Machine-learning estimates for known or invented materials (not first-principles results)

ML-r²SCAN predicts that the (110) surface plane of Er9Fe10Ge10 [Immm] has a directionally averaged tensile surface stress of 1.0 N/m.
ML-r²SCAN gives TiNbSiIn [P2/m] (remark: probably metallic, and in good metals electrons carry most of the heat) a κ_min of 1.0 W/(m·K).